Estimates from a network trained on simulations for materials that may not exist (not simulated directly)

With ML-r2SCAN, we obtain for HfNbGeC (#164) a solar-weighted absorptance of an optically thick sample of 44.8 %. Calculations on Zr4MnAg (#216) with ML-r2SCAN yield a solar-weighted absorptance of an optically thick sample of 38.6 %. With ML-r2SCAN, we obtain for Sc3MgGe2 (#123) a solar-weighted absorptance of an optically thick sample of 47.2 %. Calculations on BaSi4Ge4 (I4/m) with ML-r2SCAN yield a solar-weighted absorptance of an optically thick sample of 53.7 %. Calculations on Hf3CaSn (#63) with ML-r2SCAN yield a solar-weighted absorptance of an optically thick sample of 46.0 %. Calculations on Ba2MgRu4In3 (#115) with ML-r2SCAN yield a solar-weighted absorptance of an optically thick sample of 42.1 %. With ML-r2SCAN, we obtain for La2Ni3GaSb4 (#115) a solar-weighted absorptance of an optically thick sample of 45.2 %. With ML-r2SCAN, we obtain for Ba2Zn3Ga (#69) a solar-weighted absorptance of an optically thick sample of 38.7 %. Calculations on IrAgIn4 (#8) with ML-r2SCAN yield a solar-weighted absorptance of an optically thick sample of 33.9 %. Calculations on YIn2 (#74) with ML-r2SCAN yield a solar-weighted absorptance of an optically thick sample of 42.3 %. Calculations on Ca15Ti6Zn3Cu2Ag6 (#115) with ML-r2SCAN yield a solar-weighted absorptance of an optically thick sample of 38.7 %. Calculations on GdHg (#221) with ML-r2SCAN yield a solar-weighted absorptance of an optically thick sample of 43.5 %. With ML-r2SCAN, we obtain for NdRh4Si2 (#136) a solar-weighted absorptance of an optically thick sample of 39.5 %. With ML-r2SCAN, we obtain for V10Ni15Ru6Pt9 (#25) a solar-weighted absorptance of an optically thick sample of 31.8 %. Calculations on PdAu6Zn2 (#136) with ML-r2SCAN yield a solar-weighted absorptance of an optically thick sample of 24.6 %. Calculations on CaLaAgAl (F-43m) with ML-r2SCAN yield a solar-weighted absorptance of an optically thick sample of 42.7 %. With ML-r2SCAN, we obtain for Mg3Ir2Au (#227) a solar-weighted absorptance of an optically thick sample of 37.8 %. Calculations on Ta4Co2Pd18Pt3 (#11) with ML-r2SCAN yield a solar-weighted absorptance of an optically thick sample of 37.5 %. With ML-r2SCAN, we obtain for YCuBi2 (P4/nmm) a solar-weighted absorptance of an optically thick sample of 40.6 %. Calculations on Ca8Co12Cu5Ni15 (#82) with ML-r2SCAN yield a solar-weighted absorptance of an optically thick sample of 37.2 %. With ML-r2SCAN, we obtain for Y2SnN (#63) a solar-weighted absorptance of an optically thick sample of 52.3 %. With ML-r2SCAN, we obtain for Cu2AuP4 (#12) a solar-weighted absorptance of an optically thick sample of 51.5 %. With ML-r2SCAN, we obtain for Zr6GeIn5 (#65) a solar-weighted absorptance of an optically thick sample of 46.7 %. Calculations on BaAu2Al2 (#164) with ML-r2SCAN yield a solar-weighted absorptance of an optically thick sample of 41.5 %. With ML-r2SCAN, we obtain for HfSnPd4Pt6Au2Se2 (P-1) a solar-weighted absorptance of an optically thick sample of 40.6 %. Calculations on FePd6O (#123) with ML-r2SCAN yield a solar-weighted absorptance of an optically thick sample of 35.1 %. Calculations on YSc2Ag (#63) with ML-r2SCAN yield a solar-weighted absorptance of an optically thick sample of 44.1 %. With ML-r2SCAN, we obtain for Ga2FeSn2Pd17 (#200) a solar-weighted absorptance of an optically thick sample of 35.0 %. With ML-r2SCAN, we obtain for TiNiAl (#63) a solar-weighted absorptance of an optically thick sample of 43.0 %. Calculations on MnCoRuAl (#216) with ML-r2SCAN yield a solar-weighted absorptance of an optically thick sample of 44.2 %. Calculations on La2Ni2In3Ge (#8) with ML-r2SCAN yield a solar-weighted absorptance of an optically thick sample of 44.7 %. With ML-r2SCAN, we obtain for LaMgCo2Zn2 (P-3m1) a solar-weighted absorptance of an optically thick sample of 38.7 %.